{"compound": "MnGa₄Pd₁₁Pt", "space_group": "Pmm2", "method": "ML-r2SCAN", "ε_2^inter(5 eV)": 6.2}
{"compound": "Cu₂ZnSnSe₃S", "space_group": "Cm", "method": "ML-r2SCAN", "maximum ω_LO(Γ) [cm-1]": 320}
{"compound": "Ac₇PuAs₈Se₈", "space_group": "R3c", "method": "ML-r2SCAN", "maximum phonon gap [cm-1]": 12}
{"compound": "Ba3LuYO6", "space_group": "R-3c", "method": "ML-r2SCAN", "maximum ω_LO(Γ) [cm-1]": 542}
{"compound": "Ba₃Mg₅Al₃Pt₃Au₁₈", "space_group": "P4/mmm", "method": "ML-r2SCAN", "R at λ = 550 nm [%]": 62}
{"compound": "Eu₃Sn₂Ge₄Ir₆", "space_group": "Cm", "method": "ML-r2SCAN", "ε_2^inter(1.25 eV)": 24}
{"compound": "CaLa2Al9", "space_group": "R-3m", "system": "neutral Al vacancy", "method": "ML-r2SCAN", "total magnetic moment change ΔM upon vacancy formation [μB]": 0.00}
{"compound": "LaZn2Ga", "space_group": "P63/mmc", "method": "ML-r2SCAN", "real part of the relative permittivity at 633 nm": -4}
{"compound": "ZrPdIr", "space_group": "I4mm", "method": "ML-r2SCAN", "T_vis of a 10 nm film [%]": 22}
{"compound": "TiInW₂O₈", "space_group": "C2/c", "method": "ML-HSE06", "net spin moment [μB/atom]": 0.00}
{"compound": "ErMnO₃", "space_group": "R3", "system": "(101̄7) surface, from the bulk band edges", "method": "ML-r2SCAN+U", "remark": "4f levels left out", "electron affinity (EA) [eV]": 4.1}
{"compound": "SrPd₄Pt₅", "space_group": "Pmm2", "method": "ML-r2SCAN", "width of the hyperbolic region [eV]": 0.00}
{"compound": "HgCr₂Se₂O₂", "space_group": "F4̄3m", "method": "ML-r2SCAN", "m_e* (DOS) [m_0]": 0.3}
{"compound": "NH₄Na(H₂PO₄)₂", "space_group": "P2₁/c", "method": "ML-r2SCAN+rVV10", "average speed of sound [km s⁻¹]": 3.2}
{"compound": "Ge₂H₃O₃PBa", "space_group": "R3̄", "method": "ML-r2SCAN+rVV10", "electron effective mass in the ab plane [m_0]": 1.0}
{"compound": "IrPd₅", "space_group": "C2", "method": "ML-r2SCAN", "Drude plasma energy (maximum over directions) [eV]": 5.0}
{"compound": "ZnCoS₂", "space_group": "I4̄2d", "system": "neutral missing S atom (v(S))", "method": "ML-r2SCAN", "total magnetic moment change ΔM upon vacancy formation [μB]": 0.01}
{"compound": "SO₂", "space_group": "P4₂/mbc", "system": "neutral missing S atom (v(S)), S-rich", "method": "ML-r2SCAN+rVV10", "net moment change [μB]": 0.0}
{"compound": "Y₃Co", "space_group": "P4/mmm", "method": "ML-r2SCAN", "T_vis of a 10 nm film [%]": 30}
{"compound": "interface of CdS₀.₀₆₂₅Te₀.₉₃₇₅ with CdTe, pseudomorphic on MgTe(001)", "method": "ML-HSE06+SOC", "predicted E_g(CdTe) [eV]": 1.2}
{"compound": "ZrRu₄V₅", "space_group": "P4/mmm", "method": "ML-r2SCAN", "ρλ [×10⁻¹⁶ Ω m²]": 13}
{"compound": "CaAg₂SnS₄", "space_group": "I222", "method": "ML-r2SCAN", "highest figure of merit for piezoelectric energy harvesting [GPa]": 7.8}
{"compound": "Ca(001)/corundum-structured Al₂O₃(0001)", "method": "ML-r2SCAN+rVV10", "remark": "this method failed a lab check", "metal–substrate work of adhesion W_a (not exceeding 2σ_metal) [J/m^2]": 1.1}
{"compound": "Fe₅Al₄Ga", "space_group": "P4/mmm", "method": "ML-r2SCAN", "lowest-energy plasmon [eV]": 19}
{"compound": "BaC₂", "space_group": "C2/c", "system": "(311̄) surface, from the bulk band edges", "method": "ML-r2SCAN", "electron affinity (EA) [eV]": 2.4}
{"compound": "AgBaF₃", "space_group": "R3c", "method": "ML-r2SCAN", "hole mass parallel to the c-axis [m_0]": 7}
{"compound": "Y6Sc6PRu2W3", "space_group": "Pmm2", "method": "ML-r2SCAN", "DOS at the Fermi level (SOC included) [per eV per atom]": 0.8}
{"compound": "amorphous La43Al39Zr18 oxide", "method": "ML-r2SCAN with HSE06's shift", "remark": "a learned potential made the glass; this method failed a lab check", "refractive index (633 nm)": 1.95}
{"compound": "BaNiC", "space_group": "P4/nmm", "method": "ML-r2SCAN+rVV10", "ε_2^inter(1 eV)": 19}
{"compound": "SrZrNb4SiTe10", "space_group": "P-42m", "method": "ML-r2SCAN+rVV10", "rms Fermi velocity ⟨v_F²⟩^(1/2) [×10⁵ m/s]": 2.2}
{"compound": "Zr₃Pd₄B₃", "space_group": "P321", "method": "ML-r2SCAN", "elastic constant C13 [GPa]": 152}
{"compound": "FeAu₂LaO₆", "space_group": "C2/c", "method": "ML-r2SCAN+U", "energy separation to the next valence band of the same spin [eV]": 0.01}